Machine-learning estimates, not calculations

Task: estimate the surrogate DFT-HSE06 result for the manganese–strontium complex (Mn_Ge–Sr_Ge) in argutite (GeO₂) (remark: shallow levels aren't counted).
Answer: (0/-) level relative to the valence band maximum 1.25 eV